ML-r2SCAN with HSE06 band edges gives CaPb3 on β-Ga2O3(010) (remark: this method failed a lab check) a Schottky barrier Φ_n of 0.37 eV.

ML-r2SCAN gives SrHg4Cd in P-6 a formation energy from the elements of -0.32 eV per atom.

ML-r2SCAN predicts that Ni5O2N5 in C2/m has a ħω_p (r²SCAN) of 1.91 eV.

ML-r2SCAN gives SrHo₂Pt₉ in #55 an ω_p of 3.72 eV.

ML-r2SCAN predicts that PdAgAu₂ in #225 has an ω_p of 7.04 eV.

ML-r2SCAN predicts that La2CuRhO6 in P21/c (remark: without LO-TO splitting) has a highest optical phonon frequency at Γ of 587 1/cm.

ML-r2SCAN gives RbCuGaBr6 in C2 (remark: without LO-TO splitting) a highest optical phonon frequency at Γ of 256 1/cm.

ML-r2SCAN predicts that the (101̄1) surface of Y₇ScW₄N₁₆ in #166 has an E_vac − E_VBM of 4.51 eV.

ML-r2SCAN predicts that the (131) surface of MgTiSb₂O₈ in #65 has an E_vac − E_VBM of 7.65 eV.

ML-r2SCAN+rVV10 gives the (011) surface of CsZnGaAs2 in Pnma an E_vac − E_VBM of 3.18 eV.

ML-r2SCAN predicts that amorphous Co41B25Hf28Si6 (remark: a learned potential made the glass; the modulus is about 15% above a fully relaxed glass's) has an E-modulus of 176 GPa.

ML-r2SCAN predicts that AcAlF₆ in #225 has a bulk elastic modulus of 86 GPa.